Estimated by a model fitted to DFT

Formula; Symmetry; Case; Theory; Remark; Result
4H-SiC; P63mc; S on C's site next to interstitial Li; surrogate HSE06; -; E_bind (Fermi level at the valence band maximum, positive = bound) -0.82 eV
Ge-I; -; Ni_i-B_Ge complex; ML-predicted HSE06; -; E_bind (Fermi level at the conduction band minimum, positive = bound) 0.18 eV
ZrSiO4; I41/amd; Zn migration by the interstitial mechanism, zircon-type, charge +2; ML-estimated r²SCAN; -; migration barrier 0.08 eV
quartz (SiO2); P3221, no. 154; K_i-Fe_Si complex; ML-HSE06; -; E_bind (neutral defects, positive = bound) 6.53 eV
theta-Al2O3; -; F_O-Ca_Al complex; ML-HSE06; -; E_bind ((Ca_Al-F_O)^{•} from Ca_Al^{×} + F_O^{•}, positive = bound) 0.72 eV
cubic zinc(II) selenide; -; pair made of a F-on-Se substitution and a B-on-Zn substitution; ML-estimated HSE06; shallow levels aren't counted; (2+/0) transition level above the valence band 1.76 eV
Ga2O3; C2/m; Sr migration by the vacancy mechanism, β-phase, on Ga's site, paired with a vacancy of Ga, charge -4; ML-estimated HSE06; -; migration barrier 2.4 eV
Si2N2O; Cmc21, no. 36; Zr_Si-Mg_Si complex; ML-predicted HSE06; -; E_bind ((Mg_Si-Zr_Si)^{×} from Mg_Si^{×} + Zr_Si^{×}, positive = bound) 0.8 eV